{"compound": "MnSr₃Br₈", "space_group": "R3̄m, #166", "method": "ML-r2SCAN+U+rVV10 shifted to the HSE06 gap", "static refractive index n(0)": 1.79}
{"compound": "SiGeSO₅", "space_group": "P2₁/m, #11", "method": "ML-r2SCAN shifted to the HSE06 gap", "direct absorption onset at α = 10 μm⁻¹ [eV]": 6.06}
{"compound": "Ti3Cu3Si2Rh2", "space_group": "P4/m", "method": "ML-r2SCAN+rVV10", "vibrational Helmholtz energy A_vib at 200 K [meV/atom]": 24.7}
{"compound": "Sr₄GeP₄", "space_group": "P4₂/nmc, #137", "method": "ML-r2SCAN+rVV10", "DOS effective mass md* of the conduction band [mₑ]": 0.71}